Predictions of a model fitted to DFT

crystal	space group	method	result
sodium terbium bismuth oxide NaTb2BiO6	C2/m, no. 12	ML-HSE06	ε∞ 3.8
Mg6FeMnO8	P4/mmm	ML-r2SCAN+U and HSE06	ε∞ 3.4
langbeinite (sulfate of potash magnesia)	-	ML-HSE06	ε∞ 2.3
BaSrBiTaO6	Pc	ML-HSE06	ε∞ 4.6
NaF (sodium fluoride)	P63mc, no. 186	ML-r2SCAN	ε∞ 1.9
cesium praseodymium magnesium telluride CsPrMgTe3	I41cd, no. 110	ML-r2SCAN and r2SCAN+rVV10	ε∞ 5.6
molybdenum sulfide Mo7S30	P1, no. 1	ML-r2SCAN	r2SCAN-calculated ε_inf 6.3
lanthanum silver oxide LaAgO3	Pbcm, no. 57	ML-r2SCAN	r2SCAN-calculated ε_inf 6.0
zinc bromide ZnBr3	P-1, no. 2	ML-r2SCAN+U+rVV10 and HSE06	ε∞ 3.7
Cs2GeTe4	Pnma, no. 62	ML-HSE06	ε∞ 7.8
Mg4Sc2TaNbO12	I-4m2	ML-r2SCANh	ε∞ 4.0
Cs2BaCdBr3Cl3	R3	ML-r2SCAN	r2SCAN-calculated ε_inf 2.9
strontium bismuth oxide SrBi2O6	P-31m, no. 162	ML-HSE06	ε∞ 3.8
KLiZnS2	I-4m2	ML-r2SCAN	ε∞ 4.1
Fe2S3 (iron(III) sulfide)	Cc, no. 9	ML-HSE06	ε∞ 7.5
copper cadmium oxide Cu2CdO4	P42/mmc, no. 131	ML-HSE06	ε∞ 5.6